Within ML-r²SCAN, monoclinic Pt5PdCa8 (space group C2/m) is found to have an interband ε2 (0.5 eV) of 49.

tetragonal Bi2Sc4O (space group I4/mmm) was studied in ML-r²SCAN, where its interband ε2 (0.5 eV) equals 42.7.

Within ML-r2SCAN+rVV10, LaMgInSn2Bi2 (space group Ibam) is found to have an interband ε2 (0.5 eV) of 65.

Within ML-r²SCAN, rhombohedral Al3Sc8TePO12 (space group R-3m) is found to have an interband ε2 (0.5 eV) of 4.01.

Within ML-r²SCAN, Nb24GaSi14SnC2 (space group P4mm) is found to have an interband ε2 (0.5 eV) of 76.

orthorhombic Ru2Co6TlLa3 (space group Ama2) was studied in ML-r²SCAN, where its interband ε2 (0.5 eV) equals 59.

Within ML-r²SCAN, Ta3Ti2V3N12 (space group I4/mmm) is found to have an interband ε2 (0.5 eV) of 24.2.

Within ML-r²SCAN, tetragonal Pd3Nb3Ta5Y4C9 (space group P-42m) is found to have an interband ε2 (0.5 eV) of 57.